To the reader: each result here is what a machine-learned model estimates the named functional would give, not a calculation or measurement. Some random noise has been added.

Applied to a cluster of two Te and one As substituted next to a vacancy in germanium, ML-estimated HSE06 gives the total complex binding energy (summed formation energies of the neutral constituents minus that of the neutral cluster) as 6.6 eV.
For a system consisting of Pd at an interstitial site at the interface of Si(110) with an overlayer of Nb3Ga2 (remark: an idealized interface), the ML-estimated r2SCAN segregation energy per dopant atom is about -1.9 eV.
Turning to a layer of Sr(001) on a substrate of TiC(001) (rock salt structure) with 13.4 Mg atoms per square nanometre sandwiched between them (remark: this method has passed no lab check, and failed one on pairs that react), the ML-estimated r2SCAN+rVV10 relaxed work of separation (cost per unit area of detaching the film, with the impurity on the more favourable face) amounts to about 1.12 J/m².
Method: ML-estimated r2SCAN; property: interfacial dopant segregation energy; structure: the TiN (rock salt)/Ge(110) interface with an interstitial Mn atom (remark: an idealized interface); value: about -3.46 eV.
At the ML-estimated HSE06 level, the trapping energy (energy released when the neutral cluster binds one more neutral interstitial) for a cluster of two Be substituted next to a vacancy in silicon after capturing an interstitial Ti atom is 2.41 eV.
The entry for a defect pair in HfSiO4 (I41/amd) with Ta at an interstitial site next to interstitial W records the ML-estimated HSE06 pair binding energy (energy of the isolated neutral defects minus that of the neutral pair) as 1.31 eV.
The ML-estimated r2SCAN dopant segregation energy (positive if the dopant prefers the semiconductor interior to every interface site) for one Co atom in an interstitial position at an interface site in the WGe2/Ge(111) stack (remark: an idealized interface) is -1.7 eV.
Result for one Zr atom in an interstitial position where amorphous In0.9P0.1O1.6 meets Si(001) (remark: an idealized interface; a learned potential made the glass), ML-estimated r2SCAN level, minimum segregation energy (interface minus semiconductor interior, at the most favourable site): -4.29 eV.
In the ML-estimated r2SCAN description of W(110) on SiO2(0001) (quartz structure) with Cl at an areal density of 12.2 nm^-2 between them (remark: not checked against measurements), the relaxed separation energy per unit area is 0.1 J/m².
The neutral complex binding energy obtained with ML-estimated HSE06 for Ru at a site normally held by Ge in the first coordination shell of Ru at a site normally held by Ge in SiGe is 0.1 eV.
Property: complex binding energy (sum of the two neutral formation energies minus that of the neutral pair); system: Au substituting for Ge and one N atom in an interstitial position side by side in germanium; ML-estimated HSE06 value: about 0.7 eV.
[ML-estimated HSE06] The defect-pair binding energy (all species neutral, positive for attraction) for a complex of a single La atom replacing Si and N substituting for Ge at nearest-neighbour separation in SiGe (F-43m) is about 3.93 eV.
Method: ML-estimated r2SCAN+rVV10; property: relaxed separation energy per unit area; structure: a film of Ta(110) on HfO2(001) (baddeleyite structure) with a sheet density of 1.1e15 B atoms per cm² at the interface (remark: this method failed a lab check: a work of adhesion's change between two substrates); value: 1.6 J/m².
Density functional theory with ML-estimated HSE06 puts the sequential binding energy (energy with which the preformed neutral cluster holds one further neutral interstitial) for a vacancy decorated with four B on adjacent substitutional sites in Ge with an interstitial H atom attached at 3.38 eV.
Next is the Cu(001)/ruthenium diboride-type RuB2(110) boundary decorated with 10.2 Mg atoms per square nanometre (remark: this method has passed no lab check, and failed one on pairs that react), where ML-estimated r2SCAN+rVV10 puts the relaxed work of separation (cost per unit area of detaching the film, with the impurity on the more favourable face) at 2.9 J/m².
We consider an interface holding F at 2/3 monolayer coverage between Ni(111) and β-silicon nitride-type Si3N4(0001) (remark: this method failed its lab check), for which the ML-estimated r2SCAN+rVV10 work of separation (relaxed separated slabs minus the joined interface, per unit area, with the impurity on its preferred side) is 1.7 J/m2.
